## orthorhombic Al2Tl2Sb2O7 (Imm2)
ML-r²SCAN results
remark: without LO-TO splitting
ω_max(Γ): 911 cm^-1

## monoclinic CoYO4F (C2/m)
ML-r²SCAN results
remark: without LO-TO splitting
ω_max(Γ): 1085 cm^-1

## rhombohedral PaK5O5 (R3)
ML-r²SCAN results
remark: without LO-TO splitting
ω_max(Γ): 569 cm^-1

## tetragonal Cu2CaO4 (I4_1/a)
ML-r²SCAN results
remark: without LO-TO splitting
ω_max(Γ): 672 cm^-1

## monoclinic ThRb2O2Cl4 (C2/m)
ML-r2SCAN+rVV10 results
remark: without LO-TO splitting
ω_max(Γ): 988 cm^-1

## Sr2Cu2VF12 (P-1)
ML-r²SCAN results
remark: without LO-TO splitting
ω_max(Γ): 612 cm^-1

## CsSbTeO6 (P312)
ML-r²SCAN results
remark: without LO-TO splitting
ω_max(Γ): 699 cm^-1

## monoclinic W4Zn4Li2SiO16F6 (C2/m)
ML-r2SCANh results
remark: without LO-TO splitting
ω_max(Γ): 1009 cm^-1